Estimates, from a fitted model

Columns: ML-estimated highest phonon frequency [THz]; ML-estimated heat of formation [eV/atom]; ML-estimated Debye temperature [kelvins]
Li2.37Mn3Ni0.63O8: 19.8 -2.01 544
TbPSe4: 13.5 -0.99 199
Mg0.98Co0.02O: 13.6 -3.07 932
LiBr0.74Cl0.26: 6.31 -1.89 281
Ti2N2O: 23.1 -2.05 628
Eu0.6Tb0.4PO4 (I41/amd): 32.3 -3.24 452
SnCd2: 3.28 -0.01 176
rhombohedral La7Te3 (R-3m): 3.88 -1.09 183
NaCsF3: 11.7 -2.51 211
BeSrH4S4: 77.4 -0.87 294
RbBa2IO6: 21.7 -2.03 291
NiCd3Cl8: 8.62 -1.23 190
V3Rb3B4Te2O19: 38.7 -2.23 328
Rb2KIn0.99Ce0.01F6: 15.0 -2.99 259
F: 33.2 -0.22 157
La6SiO10Cl2: 24.3 -3.66 355
In2SeBr2O11: 27.6 -0.72 247
Gd2WSe3O12: 27.6 -2.09 306
NdP10As3O31: 39.1 -2.29 401
GeTe0.75S0.25: 6.56 -0.23 211
Ba3BeW2O10: 29.3 -2.90 328
KGaGe: 8.12 -0.28 269
Eu2CaAs2: 5.55 -1.42 241
Ti0.98Nb0.02O0.0021: 7.20 -0.04 393